Surrogate-model predictions

{"compound": "perovskite Ti₃AlC(111)/tetragonal TaMoN(001)", "method": "ML-r2SCAN+rVV10", "work of separation [J/m2]": 2.85}